Estimates for ideal, clean interfaces

According to estimated r2SCAN+rVV10, the MgPd (111)/Re (10-10) interface has a work of separation (WoS) of 3.32 J m-2.